Read every value below as a machine-learned estimate of what the stated method would give, not as a calculation or measurement. Some random noise has been added.

Our estimated r2SCAN estimate of the dopant segregation energy for a single Sb atom replacing Si located at the Si(001)/TiGa3 boundary (remark: an idealized interface) is -0.2 eV.
Evaluating the segregation energy (negative when the best interface site is more stable than a site inside the semiconductor) for Sn substituting for Si at the interface that Si(111) forms with ScPd3 (remark: an idealized interface) with estimated r2SCAN gives about -1.01 eV.
Estimated r2SCAN best-site segregation energy for interstitial Pd at the boundary between Si(111) and a film of TaCr2 (remark: an idealized interface): -2.2 eV.
In estimated r2SCAN, the interface segregation energy associated with Cu at an interstitial site at the buried interface of Al (fcc)-covered Si(111) (remark: an idealized interface) is -1.59 eV.
What does estimated r2SCAN give for the best-site segregation energy of In on the Si sublattice where VSi2 meets SiGe(001) (remark: an idealized interface)? -1.14 eV.
Here the solute segregation energy (energy with the dopant at its preferred interface site less that with it in the semiconductor) for an interface between V3Pd and Si(111) containing an interstitial O atom (remark: an idealized interface) is given by estimated r2SCAN as -0.89 eV.
Our estimated r2SCAN estimate of the bulk-to-interface transfer energy (dopant energy at the best interface site minus that in the semiconductor) for the PdSn3 (relaxed from COD 1536193)/Si(110) heterointerface hosting an extra Au atom between lattice sites (remark: an idealized interface) is -2.6 eV.
The short answer is that the estimated r2SCAN interfacial segregation energy (energy at the preferred interface site, taking the semiconductor interior as zero) for the LaIr5/Si(111) heterointerface hosting an interstitial S atom (remark: an idealized interface) is -1.3 eV.
Using estimated r2SCAN, we find that the energy of segregation (dopant at the optimal interface site minus dopant in the semiconductor) for Ga at a site normally held by Ge at the interface that Ge(110) forms with ZrGe (FeB type) (remark: an idealized interface) is -0.2 eV.
Method: estimated r2SCAN; property: segregation energy; structure: Zr at an interstitial site at the Si(001) face beneath a layer of a-Al0.6Nd0.4O1.5 (remark: an idealized interface; a learned potential made the glass); value: -0.35 eV.
Entry for the Co_i defect in the interfacial region of Re (hcp)/SiGe(110) (remark: an idealized interface): estimated r2SCAN segregation energy (best interface site versus semiconductor bulk, negative values favour pile-up) = -2.7 eV.
For reference, the estimated r2SCAN segregation energy for a substitutional N atom at the boundary between Si(110) and a film of Zn (remark: an idealized interface) is -2.0 eV.
Estimated r2SCAN segregation energy (dopant energy at the best interface site minus that inside the semiconductor) for the C_Si substitutional defect at the boundary between Si(111) and a film of WGe2 (remark: an idealized interface): about -0.30 eV.
